compound; space group; system; functional; remark; result
Mg3Ba4Si; I4/mmm; -; ML-DFT (r2SCAN); -; absorptive part of the interband relative permittivity at 3 eV 6.9
Ta4BiMo3; Pmmm; -; ML-DFT (r2SCAN); -; average elastic wave velocity vm 2.4 km s⁻¹
PdAs2O7; C2/c; interstitial O; ML-hybrid DFT (HSE06); further charges may be stable; E_CBM - E(+/0) 1.5 eV
R-3m NaTlO2(10-14)/Pnma MoO3(100) heterointerface; -; -; ML-r²SCAN+rVV10 with HSE06 band edges; -; conduction band offset of NaTlO2 with respect to MoO3 0.7 eV
PmPd7H2; Fm-3m; -; ML-DFT (r2SCAN); -; elastic stiffness C44 44 GPa
Fe–Ni–B glass (45 at.% Fe, 45 at.% Ni and 10 at.% B); -; -; ML-DFT (r2SCAN); a learned potential made the glass; avg. bond length 2.48 Å
C4H5O3F3; C2; -; ML-r²SCAN+rVV10; -; density of states effective mass for electrons 6 m₀
Sr3Zn6Ni5Ge2Pt2; P3m1; -; ML-DFT (r2SCAN); -; imaginary dielectric function ε2(633 nm) 15
C11H12N2O9; P-1; -; ML-r²SCAN with spin–orbit coupling; -; magnitude of the conduction-band spin splitting 0 meV
Ca2MgPd4Al3; P-4m2; -; ML-DFT (r2SCAN); -; −ε1/ε2 at 633 nm 1.5
Ca2LaBTe2; P-3m1; -; ML-DFT (r2SCAN); -; vF,rms 3.3 ×10⁵ m/s
P2/c Lu2WO6(100) on Fd-3m C(100); -; -; ML-r²SCAN+rVV10; -; dipole potential step across the interface -2.1 eV
copper pyrovanadate; C2/c; -; ML-DFT (r2SCAN); -; Js 0.00 T
Mg8CuZn2; C2/m; -; ML-DFT (r2SCAN); -; cohesive energy per atom 1.9 eV atom⁻¹
P6H8BrN; C2221; -; ML-hybrid DFT (HSE06); -; estimated min. direct gap 3.7 eV
P63/mmc Mg(0001) on C2/c Cu6Sn5(100); -; -; ML-r²SCAN+rVV10; -; contact potential Vc -0.6 eV